Properties predicted by machine learning for materials that may not exist.

ML-r2SCAN predicts that the (01-12) surface of ZnPdF6 (zinc palladium fluoride) in #148 has a surface formation energy of 0.42 J m⁻².

ML-r2SCAN+rVV10 gives Tb2Be3Se7 in Pmmn an effective mass of a hole (m*_h) of 0.60 mₑ.

ML-r2SCAN gives the (10-1) Zr2SiN4 surface in #11 a surface formation energy of 1.43 J m⁻².

ML-r2SCAN predicts that bismuth phosphate in #141 has a bulk elastic modulus of 131 GPa.

ML-r2SCAN+rVV10 with HSE06 band edges gives a film of cubic LiBr (110) on zinc-blende AlSb (110) a VBM of the film relative to the substrate of -3.52 eV.

ML-r2SCAN+rVV10 predicts that C3H3AgN2O3P in P21/c has a heat of formation of -0.61 eV per atom.

ML-HSE06 gives BaSr2PCl3 in #166 an electronic dielectric constant of 3.65.

ML-r2SCAN+rVV10 predicts that amorphous Ga92Si8 oxide (remark: a learned potential made the glass) has a volumetric mass density of 4.95 g/cc.

ML-HSE06 gives amorphous Sc0.38Y0.27Ta0.26Si0.09O1.81 (remark: a learned potential made the glass) an estimated electronic band gap taking tail states into account of 5.06 eV.

ML-r2SCAN+rVV10 predicts that 1L SnO/Y (0001) has a rigid work of separation of 1.35 J m⁻².

ML-r2SCAN predicts that SiO2/HfO2 (amorphous, oxide dipole layer with Sm/Ba = 50/50) (remark: a learned potential made the glass; this method failed a lab check; the HfO2 is largely crystalline) has a threshold voltage shift ΔV_th of -1.003 V.

an ML model of a learned potential predicts that amorphous Si0.73Sc0.21Hf0.06O1.9 has a volumetric mass density of 2.71 g/cc.

ML-r2SCAN+rVV10 predicts that AuAs2SbS6 in #162 has a bulk elastic modulus of 30.5 GPa.

ML-r2SCAN gives the (1-11) surface of Gd2SiO4(CO3) in #2 a surface formation energy of 0.81 J m⁻².

ML-r2SCAN gives the interchange of one Rb atom and one V atom in Rb2VO3 (rubidium vanadium oxide) in #64 (charge: 0) a close anti-site pair energy of 4.65 eV.

ML-r2SCAN+rVV10 with HSE06 band edges gives Cmcm ScGe2(010) on I4/m Ga2Te5(101) (remark: this method failed a lab check) an n-SBH of 0.53 eV.

ML-r2SCAN+rVV10 predicts that a neutral silver vacancy defect in HfMg7VAg14S17 in #14 (μ_Ag at the Ag-rich limit) has a defect formation enthalpy ΔH_f of -0.04 eV.

ML-r2SCAN+rVV10 with HSE06 band edges gives the L21 Co2FeAl (100)/hexagonal perovskite Ba5Ta4O15 (0001) interface (remark: this method failed a lab check) an n-SBH of 0.37 eV.

ML-r2SCAN with HSE06 band edges gives a substitutional arsenic impurity at the selenium site in Tb2Ti2O5Se2 in #139 (at the allowed chemical potentials that minimize its formation energy) (remark: further charges may be stable) a formation energy with the Fermi level at midgap of 1.29 eV.

ML-r2SCAN with HSE06's shift gives amorphous Hf0.52B0.28Ta0.2O1.96 (remark: a learned potential made the glass; this method failed a lab check) an estimated E_g (Tauc) of 5.07 eV.

ML-r2SCAN predicts that the (102) surface of moëloite (Pb6Sb6S17) has an ionization energy of 5.26 eV.

ML-HSE06 predicts that a native mercury interstitial in mercury selenide in #186 (remark: further charges may be stable) has a (0/1+) defect level above the top of the valence band of 0.16 eV.

ML-r2SCAN predicts that amorphous S0.53Se0.27Sr0.2 (remark: a learned potential made the glass) has a static relative permittivity ε_r of 10.5.

ML-r2SCAN+rVV10 predicts that amorphous In68Si32 oxide (remark: a learned potential made the glass) has a per-atom formation energy of -2.20 eV per atom.